Estimates, from a fitted model

# ML-estimated band gap energy [eV]; ML-estimated formation energy [eV atom⁻¹]; ML-estimated shear modulus G [gigapascals]; ML-estimated static relative permittivity
HfS1.3Se0.7: 1.6 -1.69 26.6 27
TeBiRh: 0.16 -0.43 56 37
Cu3NbS3.9Te0.1: 2.5 -0.71 25.3 6.3
PrH3: 2.2 -0.60 45.9 20
BaAg2SiS4: 2.4 -1.06 18.7 11
Sr3Bi2TeO9: 2.6 -2.12 46.3 29
Al0.34Ga1.52In0.14O2.91Rh0.09: 4.3 -2.37 77 12
Si4Li10O13: 7.9 -2.82 52 6.2
NaGdZnS3: 3.4 -1.69 23.4 13
Zr0.78Ti0.22S3: 1.6 -1.51 26.3 11
orthorhombic Cd2AgGaO4 (Pmn2_1): 1.7 -1.32 20.0 10
ScNi0.4Cu0.6O2: 3.4 -2.67 55 12
K2Zr(VO4)2: 3.0 -2.76 25.3 15
Sr3FeGeN4: 1.3 -0.80 42.9 16
RuSi0.51Ge0.49: 0.19 -0.52 90 49
CsScP8Pb6O28: 4.5 -2.31 29.9 19
Y3AsTe3: 0.72 -1.61 28.4 17
In0.95Nd0.05Ag1.75Sb5.75Se11: 0.9 -0.28 14.4 62
Sb0.6Si0.4: 0.8 0.03 19.8 18
Zn0.2Ba1.8CaWO6: 3.7 -3.01 63 22
AgCd3PSe6: 1.7 -0.45 15.4 11
Bi2Te3I4O20: 3.1 -0.91 30.4 16
Li4SeS: 3.9 -1.50 30.7 8.0
K2LiPSe4: 2.6 -1.00 8.0 9